Machine-learning estimates, not calculations

| compound | functional | remark | work of separation [J/m²] |
|---|---|---|---|
| hexagonal Hf(101̄1) on top of cubic Ge(100) | ML-estimated r2SCAN+rVV10 | this method failed a lab check: work of separation | 2.84 |
| orthorhombic CoGe₂(201) on top of bcc Cs(110) | ML-estimated r2SCAN+rVV10 | - | 0.93 |
| body-centered tetragonal In(001) on top of C49 ZrSi₂(001) | ML-estimated r2SCAN+rVV10 | - | 1.47 |
| cubic TiN(100) on top of rock-salt TbTe(100) | ML-estimated r2SCAN+rVV10 | - | 0.93 |
| cubic Ba₃SnO(111) on top of cubic Cs₂TeBr₆(111) | ML-estimated r2SCAN+rVV10 | this method failed a lab check: work of separation | 1.54 |
| tetragonal CdSnP₂(100) on top of cubic CaS(100) | ML-estimated r2SCAN+rVV10 | - | 0.38 |
| hexagonal Nb₂AlC(101̄0) on top of cubic ZrN(100) | ML-estimated r2SCAN+rVV10 | - | 1.61 |
| 4H-CdBr₂(0001) on top of rhombohedral Ba₂NF(011̄2) | ML-estimated r2SCAN+rVV10 | - | 0.39 |